Surrogate-model predictions

hexagonal AlTi4N3(0001) on an orthorhombic Ag2SeO4(001) substrate
functional: estimated r2SCAN+rVV10
remark: this method failed a lab check: work of separation
work per unit area to separate the interface into two free surfaces: 5.96 J m-2

Pm-3m LaZn(110) on Pm-3m SrTiO3(100)
functional: estimated r2SCAN+rVV10
remark: this method failed a lab check: work of separation
work per unit area to separate the interface into two free surfaces: 2.33 J m-2

tetragonal TiAl(001) on a rhombohedral Sb(0001) substrate
functional: estimated r2SCAN+rVV10
work per unit area to separate the interface into two free surfaces: 2.27 J m-2

cubic Nb(100) on a tetragonal NbGa3(101) substrate
functional: estimated r2SCAN+rVV10
work per unit area to separate the interface into two free surfaces: 3.94 J m-2

orthorhombic LaLuO3(100) on an orthorhombic Sr2Nb2O7(010) substrate
functional: estimated r2SCAN+rVV10
work per unit area to separate the interface into two free surfaces: 1.19 J m-2

tetragonal Bi2OS2(001) on a rhombohedral CdCN2(01-12) substrate
functional: estimated r2SCAN+rVV10
work per unit area to separate the interface into two free surfaces: 0.42 J m-2

orthorhombic Hf3AlN(001) on a hexagonal Ti(10-11) substrate
functional: estimated r2SCAN+rVV10
work per unit area to separate the interface into two free surfaces: 4 J m-2

tetragonal NbRu(101) on a tetragonal Hf3Te2(001) substrate
functional: estimated r2SCAN+rVV10
work per unit area to separate the interface into two free surfaces: 1.46 J m-2

tetragonal CuBS2(101) on a SiO2(001) [P4_12_12] substrate
functional: estimated r2SCAN+rVV10
work per unit area to separate the interface into two free surfaces: 1.49 J m-2

Pnma LaYO3(100) on F-43m ScNiSb(110)
functional: estimated r2SCAN+rVV10
work per unit area to separate the interface into two free surfaces: 1.94 J m-2

tetragonal TlInSe2(110) on a cubic HgF2(110) substrate
functional: estimated r2SCAN+rVV10
work per unit area to separate the interface into two free surfaces: 1.38 J m-2

hexagonal Mn5Ge3(10-10) on a cubic Al(111) substrate
functional: estimated r2SCAN+rVV10
work per unit area to separate the interface into two free surfaces: 2.15 J m-2

cubic YZn(100) on a rhombohedral KLaTe2(10-11) substrate
functional: estimated r2SCAN+rVV10
remark: this method failed a lab check: work of separation
work per unit area to separate the interface into two free surfaces: 0.85 J m-2

hexagonal YB2(11-20) on a cubic FeNi3(110) substrate
functional: estimated r2SCAN+rVV10
work per unit area to separate the interface into two free surfaces: 3.11 J m-2

hexagonal AgCoO2(0001) on an orthorhombic SiS2(100) substrate
functional: estimated r2SCAN+rVV10
work per unit area to separate the interface into two free surfaces: 0.62 J m-2

cubic Rb2S(111) on a cubic GaP(110) substrate
functional: estimated r2SCAN+rVV10
work per unit area to separate the interface into two free surfaces: 0.29 J m-2

P63/mmc NiSb(10-10) on Pbcn MgNb2O6(100)
functional: estimated r2SCAN+rVV10
remark: this method failed a lab check: work of separation
work per unit area to separate the interface into two free surfaces: 0.59 J m-2

cubic HoHg(100) on a cubic Pt(110) substrate
functional: estimated r2SCAN+rVV10
work per unit area to separate the interface into two free surfaces: 5.45 J m-2

R-3c LaAlO3(10-14) on Pnma ScAlO3(001)
functional: estimated r2SCAN+rVV10
work per unit area to separate the interface into two free surfaces: 3.36 J m-2

P4/mbm Hf3Si2(100) on Pm-3m YZn(111)
functional: estimated r2SCAN+rVV10
work per unit area to separate the interface into two free surfaces: 3.06 J m-2

P63/mcm Zr5Al3C(10-10) on R-3 CaSnO3(10-14)
functional: estimated r2SCAN+rVV10
remark: this method failed a lab check: work of separation
work per unit area to separate the interface into two free surfaces: 2.47 J m-2

I4/mcm CuAl2(110) on P63/mmc Nb2AlC(0001)
functional: estimated r2SCAN+rVV10
work per unit area to separate the interface into two free surfaces: 4.03 J m-2

cubic FeRh(100) on a cubic Pt(111) substrate
functional: estimated r2SCAN+rVV10
work per unit area to separate the interface into two free surfaces: 5.65 J m-2

cubic Rh(100) on a cubic TiRu(110) substrate
functional: estimated r2SCAN+rVV10
work per unit area to separate the interface into two free surfaces: 5.48 J m-2